Estimates, from a fitted model

For each compound: ML-estimated ionization energy [eV]; ML-estimated bandgap [electronvolts]; ML-estimated modulus of rigidity [GPa]
Pb2AuF7 8.03 2.98 15
Ba0.134Ca3.216Pr0.66Bi3 3.76 0.28 24
CaCs2Se3Cl16 7.67 3.08 6.3
Rb2AgPdI7 6.18 0.96 5.4
Rb6Ge2Se5 3.86 2.36 7.7
Al4In5N9 6.05 2.60 80
P0.97Sb0.03 5.30 0.52 21
Sr2V4MgSi2N6 (C2/m) 3.23 0.87 100